compound; symmetry; method; linear spin-splitting coefficient for holes [eV Å]
Rb3AcSb2O6; P21/c; ML-r²SCAN + spin-orbit coupling; 0.0000
Ni3B7O13Br; F-43c; ML-r²SCAN + spin-orbit coupling; 0.0005
CsInAl2Cl8; R-3; ML-r²SCAN + spin-orbit coupling; 0.0000
Ga4SiO8; C2/m; ML-r²SCAN + spin-orbit coupling; 0.0000
RaSr2S3; P-3m1; ML-r²SCAN + spin-orbit coupling; 0.0000
C8F11SO7; P-1; ML-r²SCAN + spin-orbit coupling; 0.0000
Ba2Sb2O2Se3; C2/m; ML-r²SCAN + spin-orbit coupling; 0.0000
Sc2NBr2Cl; C2/m; ML-r²SCAN + spin-orbit coupling; 0.0000
C18H16FN; P-1; ML-r²SCAN + spin-orbit coupling; 0.0000
Ag3LiZr2Se6; C2/m; ML-r²SCAN + spin-orbit coupling; 0.0000
CsNaThBr6; P-31c; ML-r²SCAN + spin-orbit coupling; 0.0000
Na3TlIn2O6; C2/m; ML-r²SCAN + spin-orbit coupling; 0.0000
Ba4As2IBr; I-4; ML-r²SCAN + spin-orbit coupling; 0.0804
SrBiO2F; P21/m; ML-r²SCAN + spin-orbit coupling; 0.0000
Rb3AcSc2S6; C2/m; ML-r²SCAN + spin-orbit coupling; 0.0000
Li2Ag2CdCl6; C2/m; ML-r²SCAN + spin-orbit coupling; 0.0000
Ag2InSbO4; P1; ML-r²SCAN + spin-orbit coupling; 0.1144
Y2PtSe4; C2/m; ML-r²SCAN + spin-orbit coupling; 0.0000
EuY7Pb2I13F14; P21/m; ML-r²SCAN + spin-orbit coupling; 0.0000
Pb4Sb3BiO14; R-3m; ML-r²SCAN + spin-orbit coupling; 0.0000
Sr4SbPO; I4mm; ML-r²SCAN + spin-orbit coupling; 0.0977
InBiO3; P63/mmc; ML-r²SCAN + spin-orbit coupling; 0.0000
Sc3AsSe6; C2; ML-r²SCAN + spin-orbit coupling; 0.2150
LiAg5Br6; C2/m; ML-r²SCAN + spin-orbit coupling; 0.0000